Rough figures, taken from calculations and perturbed at random

Compound & Symmetry & System & Theory & ΔE$_{m}$ for 3D migration [eV] \\
\hline
GaAs & F-43m & Ge migration by the interstitial mechanism, zinc-blende, charge 0 & approximate r²SCAN & 0.63 \\